Machine-learning estimates, not calculations

formula, symmetry, system, method, remark, result
diamond, -, S-on-C substitution adjacent to the La-on-C substitution, surrogate HSE06, shallow levels aren't counted, transition level for 0/-1 relative to the VBM 4.41 eV
"SiGe, ordered as zinc blende (the real alloy is random)", -, Pd-on-Si substitution and an interstitial Li atom side by side, ML-predicted HSE06, shallow levels aren't counted, "0/-1 level, VBM-referenced 0.67 eV"
InP, -, "interstitial Sr in charge state +2, zinc-blende", ML-estimated r2SCAN, -, migration barrier 1.36 eV
"Hf0.5Zr0.5O2 in hafnia's polar orthorhombic form, with Hf and Zr in alternate (001) planes", -, complex of a Ga atom occupying a Zr site and substitutional P on the Hf sublattice, ML-HSE06, shallow levels aren't counted, -2/-4 ionization level above the VBM 5.09 eV
ZnSe, F-43m, "+1 state of the Ta_Zn–V_Zn complex, zinc-blende", ML-r2SCAN, -, diffusion barrier 1.74 eV
alpha-Al2O3, -, S substituting for O immediately neighbouring F at a site normally held by O, estimated HSE06, -, binding energy at E_F = the conduction band's bottom 0.78 eV
ZB GaAs, -, Mn substituting for Ga adjacent to the As-on-Ga substitution, ML-HSE06, -, binding energy associated with As_Ga(+1) + Mn_Ga(-1) → As_Ga–Mn_Ga(0) 0.5 eV
TiO2, -, "Se interstitial, q = +6, anatase", ML-predicted r2SCAN, -, kinetic barrier to long-range diffusion 2.32 eV
monoclinic ZrO2, P21/c, La-on-Zr substitution as a nearest neighbour of one Cr atom in an interstitial position, ML-predicted HSE06, shallow levels aren't counted, energy of the +3/+2 transition above the valence band top 0.34 eV
wurtzite AlN, -, O_N-Re_Al pair, ML-HSE06, -, binding energy (Fermi level at mid-gap) -0.17 eV
zinc-blende AlAs, -, As on the Al site paired with Hf on the Al site, estimated HSE06, shallow levels aren't counted, ε(+2/+1) above the valence band maximum 0.64 eV
wurtzite GaN, P63mc, nearest-neighbour configuration of the F_N substitutional defect and the As_N substitutional defect, ML-predicted HSE06, shallow levels aren't counted, thermodynamic +2/0 level above the valence band 2.37 eV
zinc-blende GaSb, F-43m, complex of Al substituting for Ga and the Cd-on-Ga substitution at nearest-neighbour separation, ML-predicted HSE06, -, charge-neutral pair binding energy 0 eV
HfO2, Pca21, complex of Cd in place of one Hf atom and Zr on the Hf site, surrogate HSE06, shallow levels aren't counted, +2/+1 charge-state transition energy above the VBM 0.32 eV
zinc-blende GaP, F-43m, 1NN complex of the Sn_Ga substitutional defect with a single Zn atom replacing Ga, surrogate HSE06, -, equilibrium binding energy at the conduction band's bottom 0.36 eV
bixbyite In2O3, -, Cu on In's site next to Mg on In's site, surrogate HSE06, -, fixed-charge binding energy for Cu_In(0) + Mg_In(0) → Cu_In–Mg_In(0) 0.85 eV